Neural-network predictions for known or invented materials:

RaCaZnHgO4 (space group P21/m) by ML-r2SCAN meta-GGA => E_f -2.00 eV atom⁻¹
LiCa2CuTe2 (space group C2, No. 5) by ML-r2SCAN+rVV10 => E_f -1.19 eV atom⁻¹
Ba2NiNpO6 (space group Fm-3m) by ML-r2SCAN+U => E_f -2.90 eV atom⁻¹
C18H16O3 (space group P-1, No. 2) by ML-r2SCAN+rVV10 => E_f -0.15 eV atom⁻¹